Learned estimates of DFT results for known or invented materials (not calculations)

| Formula | Space group | Method | Modulus of rigidity (G) [GPa] |
|---|---|---|---|
| PGaSe3 | P21/m | ML-r2SCAN+rVV10 | 13.7 |
| La$_2$RuRhB$_2$N$_2$ | P$\bar{4}$m2 | ML-r2SCAN meta-GGA | 69 |